Task: estimate the ML-r²SCAN+rVV10 result for La₁₅TeC₃N₄ (C2, No. 5).
Answer: cohesive energy 5.5 eV/atom